Estimates for ideal, clean interfaces

estimated r2SCAN+rVV10 run on hexagonal AlB2 (10-12) grown on cubic BeSe (110) (remark: this method failed a lab check: work of separation) finished: interface separation energy = 0.48 J/m²
estimated r2SCAN+rVV10 run on orthorhombic CrB (010) grown on spinel MgSc2S4 (100) (remark: this method failed a lab check: work of separation) finished: interface separation energy = 1.43 J/m²
estimated r2SCAN+rVV10 run on tetragonal Hf2Ge (101) grown on monoclinic YTaO4 (010) (remark: this method failed a lab check: work of separation) finished: interface separation energy = 1.35 J/m²
estimated r2SCAN+rVV10 run on double perovskite Ca3WO6 (010) grown on cubic CsCl (110) finished: interface separation energy = 0.81 J/m²
estimated r2SCAN+rVV10 run on orthorhombic Hf3AlN (001) grown on cubic Pd3Sn (100) finished: interface separation energy = 4.57 J/m²
estimated r2SCAN+rVV10 run on hexagonal Pt2B (0001) grown on tetragonal Bi2O2Te (103) (remark: this method failed a lab check: work of separation) finished: interface separation energy = 1.83 J/m²
estimated r2SCAN+rVV10 run on tetragonal V3B2 (201) grown on α-Pt2Si (112) finished: interface separation energy = 4.09 J/m²
estimated r2SCAN+rVV10 run on VC (110) (rock salt type) with a Ti (0001) overlayer (remark: this method has passed no lab check, and failed one on pairs that react) finished: work of interfacial separation per unit area = 5.91 J/m²
estimated r2SCAN+rVV10 run on I4/m Nb5Se4(100) on Pnma SrY2O4(001) (remark: this method failed a lab check: work of separation) finished: interface separation energy = 0.94 J/m²
estimated r2SCAN+rVV10 run on cubic FeCo (110) grown on cubic Ge (100) (remark: this method failed a lab check: work of separation) finished: interface separation energy = 2.8 J/m²
estimated r2SCAN+rVV10 run on fcc Al (100) grown on orthorhombic FeP2 (101) (remark: this method failed a lab check: work of separation) finished: interface separation energy = 2.67 J/m²
estimated r2SCAN+rVV10 run on cubic PbS (100) grown on xenotime TbPO4 (110) finished: interface separation energy = 0.46 J/m²
estimated r2SCAN+rVV10 run on fcc Cu (100) grown on cubic LaZn (100) finished: interface separation energy = 3.02 J/m²
estimated r2SCAN+rVV10 run on fcc Cu (110) grown on hexagonal Nb4AlC3 (0001) finished: interface separation energy = 3.75 J/m²
estimated r2SCAN+rVV10 run on B2 YAg (100) grown on δ-NbN (100) finished: interface separation energy = 2.82 J/m²
estimated r2SCAN+rVV10 run on Fddd TiSi2(111) on P63/mmc Ti(10-10) finished: interface separation energy = 4.05 J/m²
estimated r2SCAN+rVV10 run on P-62m Pd2Ge(11-21) on P42/mnm MnF2(101) (remark: this method failed a lab check: work of separation) finished: interface separation energy = 0.67 J/m²
estimated r2SCAN+rVV10 run on Pm-3m RbGeI3(100) on Amm2 BaTiO3(100) finished: interface separation energy = 0.62 J/m²
estimated r2SCAN+rVV10 run on tetragonal Ta2Ni (110) grown on orthorhombic BaZnF4 (010) (remark: this method failed a lab check: work of separation) finished: interface separation energy = 1.18 J/m²
estimated r2SCAN+rVV10 run on P-6m2 LiPd(0001) on Fm-3m Cu(100) finished: interface separation energy = 3.08 J/m²
estimated r2SCAN+rVV10 run on cubic SrN2O6 (110) grown on monoclinic Cu2GeSe3 (010) finished: interface separation energy = 0.27 J/m²
estimated r2SCAN+rVV10 run on delafossite PtCoO2 (01-12) grown on rhombohedral KErS2 (10-14) (remark: this method failed a lab check: work of separation) finished: interface separation energy = 0.92 J/m²
estimated r2SCAN+rVV10 run on cubic TiN (100) grown on L10 MnPt (001) finished: interface separation energy = 2.33 J/m²
estimated r2SCAN+rVV10 run on Fm-3m Pt(100) on Fm-3m CaO(100) (remark: this method failed a lab check: work of separation) finished: interface separation energy = 1.51 J/m²
estimated r2SCAN+rVV10 run on rock-salt PaAs (100) grown on fcc Ag (111) finished: interface separation energy = 1.66 J/m²
estimated r2SCAN+rVV10 run on tetragonal CrO2 (100) grown on chalcopyrite MgGeAs2 (001) (remark: this method failed a lab check: work of separation) finished: interface separation energy = 1.28 J/m²
estimated r2SCAN+rVV10 run on scheelite-type CaZnF4 (101) grown on rhombohedral RbNdSe2 (10-14) finished: interface separation energy = 0.86 J/m²
estimated r2SCAN+rVV10 run on ReB2 (10−10) (rhenium diboride type) with an Ag (001) overlayer (remark: this method has passed no lab check, and failed one on pairs that react) finished: work of interfacial separation per unit area = 2.98 J/m²
estimated r2SCAN+rVV10 run on orthorhombic BaSiO3 (001) grown on tetragonal MgF2 (101) finished: interface separation energy = 0.99 J/m²
estimated r2SCAN+rVV10 run on trigonal Ti3O (10-10) grown on tetragonal Hf3Si2 (100) finished: interface separation energy = 3.4 J/m²
estimated r2SCAN+rVV10 run on rutile IrO2 (110) grown on cubic V3Si (110) finished: interface separation energy = 5.34 J/m²
estimated r2SCAN+rVV10 run on rhombohedral Al2O3 (0001) grown on cubic SiC2N4 (111) finished: interface separation energy = 1.56 J/m²